# room-temperature ML-estimated fundamental gap for Cd₃Ga₂Ag₂P₂Se₁₀
value = '1.95 eV'
# room-temperature ML-estimated elastic constant C44 for Ca₀.₁₁₆₄Mn₂.₄₃Al₁.₉₈Zn₀.₀₀₃₆Fe₀.₄₇Si₃O₁₂
value = '86 gigapascals'
# room-temperature ML-estimated c lattice parameter for YNiAsO [P4/nmm]
value = '7.57 ångströms'
# room-temperature ML-estimated elastic stiffness constant C11 for CsFe3F10
value = '210 GPa'
# room-temperature ML-estimated refractive index n for Tl₂Mg₂(CrO₄)₃ (P2₁3)
value = '2.19'
# room-temperature ML-estimated fundamental gap for CeHoO₃
value = '3.72 eV'
# room-temperature ML-estimated elastic constant c13 for B₂CW₂Y
value = '106 GPa'
# room-temperature ML-estimated fundamental gap for Dy₀.₉₇Yb₀.₀₃FeO₃
value = '2.31 eV'